Surrogate-model predictions (not first-principles results):

HfNi2Ga on F-terminated diamond(110) | ML-r²SCAN | interface energy E<sub>int</sub> -3.61 J/m²
SnLaCuSe<sub>2</sub>S (space group C2/m) | ML-r2SCAN and r2SCAN+rVV10 | electronic dielectric constant 10.3
L12 VIr<sub>3</sub>(100) contact on tetragonal Cu<sub>2</sub>ZnSiTe<sub>4</sub>(001) | ML-r2SCAN+rVV10 with HSE06 band edges (remark: this method failed a lab check) | electron Schottky barrier 0.61 eV
ordered K<sub>0.5</sub>Na<sub>0.5</sub>CuTe<sub>0.5</sub>S<sub>0.5</sub>(101) (space group Pmmn) | ML-r²SCAN | ionization potential (IP) 3.55 eV
SrScCo<sub>4</sub>Si<sub>4</sub>Mo<sub>2</sub> (space group Pmm2) | ML-r2SCAN+rVV10 | estimated energy gap 0.00 eV
In<sub>0.125</sub>Al<sub>0.875</sub>As<sub>0.6875</sub>Sb<sub>0.3125</sub>/InP grown on InP(001) | ML-HSE06 + spin-orbit coupling (remark: this method failed a lab check) | ΔE<sub>c</sub> (InP relative to In<sub>0.125</sub>Al<sub>0.875</sub>As<sub>0.6875</sub>Sb<sub>0.3125</sub>) -0.61 eV
InAs/In<sub>0.1875</sub>Ga<sub>0.8125</sub>As<sub>0.625</sub>P<sub>0.375</sub> grown on GaP(001) | ML-HSE06 + spin-orbit coupling (remark: this method failed a lab check) | ΔE<sub>v</sub> (InAs relative to In<sub>0.1875</sub>Ga<sub>0.8125</sub>As<sub>0.625</sub>P<sub>0.375</sub>) 0.50 eV
RaF2 (space group Fm-3m), F vacancy, in the growth that favours it most | ML-r2SCAN with HSE06 band edges (remark: further charges may be stable) | E<sub>form</sub> (E<sub>F</sub> at midgap) -2.01 eV
Sr<sub>0.5</sub>Ca<sub>0.5</sub>ZrO<sub>3</sub>/LaScO<sub>3</sub> grown on AgNbO<sub>3</sub>(001) | an ML model of a dielectric-dependent hybrid + spin-orbit coupling (remark: this method failed a lab check) | ΔE<sub>v</sub> (Sr<sub>0.5</sub>Ca<sub>0.5</sub>ZrO<sub>3</sub> relative to LaScO<sub>3</sub>) -0.59 eV
Li<sub>2</sub>RaF<sub>7</sub> (space group C2/c) | ML-r²SCAN (remark: without LO-TO splitting) | highest Γ-point phonon frequency 578 cm⁻¹
MgZrN2 (space group I41/amd), Pd on Mg's site | ML-HSE06 (remark: further charges may be stable) | acceptor level (-1/0) above E<sub>v</sub> 1.40 eV
CsK<sub>2</sub>Sm(PO<sub>4</sub>)<sub>2</sub> (space group P-3m1), Zr<sub>Sm</sub> defect | ML-HSE06 (remark: further charges may be stable; 4f levels left out) | acceptor level (-1/0) above E<sub>v</sub> 6.40 eV